Machine-learning estimates, not calculations

compound & system & functional & remark & result \\
\hline
silicon & nearest-neighbor pair of an extra, interstitial Be atom and a V_Si vacancy & surrogate HSE06 & - & energy lowering upon pairing, v_Si(-1) + Be_i(0) → v_Si–Be_i(-1) 2.07 eV \\
Hf0.5Zr0.5O2 in hafnia's polar orthorhombic form, with Hf and Zr in alternate (001) planes & Mg substituting for Zr beside Cu at a Hf site & estimated HSE06 & - & binding energy (positive if they attract) (Cu_Hf(-1) + Mg_Zr(-1) → Cu_Hf–Mg_Zr(-2)) 0.87 eV \\
α-quartz SiO2 & Ba_Si-V_O complex & ML-HSE06 & shallow levels aren't counted & E(+2/+1) − E_VBM 1.01 eV \\
monoclinic HfO2 & vacant hafnium site beside lutetium substituting for hafnium & ML-HSE06 & - & binding energy (Fermi level at the conduction band's bottom) -0.67 eV \\